These calculated values have been blurred a little, so none is exact

Task: estimate the approximate hybrid DFT (HSE06) result for the Sr_Hf-V_O associate in baddeleyite-type hafnium dioxide.
Answer: binding energy Eb (isolated defects minus complex) for (Sr_Hf-V_O)[-] from Sr_Hf[2-] + V_O[+] 1.81 eV